Surrogate-model predictions for materials that may not exist:

[ML-r²SCAN+U] tetragonal TaIn2Co2SbMoO11 [I-4, #82], (110) surface, from the bulk band edges: valence band maximum below the vacuum level = 5.40 eV
[ML-r²SCAN+rVV10] orthorhombic TaO2I [Cmcm, #63] (remark: without LO-TO splitting): maximum zone-center phonon frequency (no LO-TO splitting) = 786 cm⁻¹